Surrogate-model predictions for known or invented materials:

When glassy Ge0.55Se0.24Te0.21 is calculated with ML-r2SCAN+rVV10 (remark: a learned potential made the glass), the Young's modulus is 34.4 GPa. When CrScTeO6 [#166] is calculated with ML-r²SCAN, the hole mass is 5.2 m_e. When the (211) surface of Fe31Cu [Fm-3m] is calculated with ML-r²SCAN, the work function is 4.11 eV. We ran ML-r2SCAN+rVV10 on Pnma tin selenide (100) grown on P6_3/mmc rhodium monotelluride (10-11), fit 3 (remark: this method failed a lab check) and found that its work of separation is 0.77 J/m². When AlAs0.375Sb0.625/Hg0.0625Zn0.9375Te on In0.25Al0.75Sb(001) is calculated with ML-HSE06 + SOC (remark: this method failed a lab check), the electron barrier from the first layer into the second is 0.24 eV. We ran ML-r²SCAN on paired Se-on-V and V-on-Se antisites in V3Se (vanadium selenide) [#133] (charge: 0) and found that its energy to exchange two nearby atoms is 3.22 eV. We ran ML-r2SCAN+rVV10 with HSE06 band edges on the Pm-3m strontium titanate (100)/Fd-3m germanium(110) interface and found that its valence offset (film less substrate) is -2.94 eV. We ran ML-r2SCAN+rVV10 with HSE06 band edges on Tl(0001) on MgWO4(010) (wolframite structure) and found that its electron barrier is 0.62 eV. We ran ML-r2SCAN+rVV10 on LaGaTe3 (lanthanum gallium telluride) [#123] and found that its formation energy is -1.02 eV per atom. When amorphous La0.6Al0.4O1.5 on monolayer WSe2 is calculated with ML-r2SCAN with hybrid band edges (remark: a learned potential made the glass; this method failed a lab check), the electron barrier is 2.76 eV. We ran ML-r2SCAN with HSE06's shift on glassy Te0.63Se0.25As0.12 (remark: a learned potential made the glass; this method failed a lab check) and found that its predicted Tauc gap is 0.65 eV. When Na5Zr3Te8 (sodium zirconium telluride) [#166] is calculated with ML-r2SCAN+rVV10, the formation energy is -1.12 eV per atom. When Zn(0001) on NiSi2(110) (fluorite structure) is calculated with ML-r2SCAN+rVV10 (remark: this method failed a lab check), the work of separation is 1.37 J/m². We ran ML-r²SCAN on the (101) surface of BaLaCuTe3 [Pnma] and found that its surface energy is 0.40 J/m². When Fm-3m calcium oxide (100) with a C2 Ni5Ge3(100) overlayer is calculated with ML-r2SCAN+rVV10 with HSE06 band edges (remark: this method failed a lab check), the electron barrier is 2.36 eV. When Tl-doped Ru at 400 K is calculated with ML-r²SCAN, the free energy of segregation to grain boundaries is -0.99 eV.